ZnSe₂ (space group C2/m) by ML-HSE06 -> electronic permittivity 9.2
CrBi₇Te₈O₂₄ (space group P6̄m2), (101̄0) facet by ML-r2SCAN+rVV10 -> surface energy 0.57 J/m²
AgMg(110)/C-ended WC(0001) interface by ML-r2SCAN+rVV10 (remark: this method failed a lab check) -> work of separation 3.77 J/m²
Ga₀.₅In₀.₅P/Ga₀.₃₁₂₅Al₀.₆₈₇₅As heterostructure, coherently strained to (001)-oriented In₀.₂₅Ga₀.₇₅As by ML-HSE06 + spin-orbit coupling (remark: this method failed a lab check) -> electron barrier from the first layer into the second 0.17 eV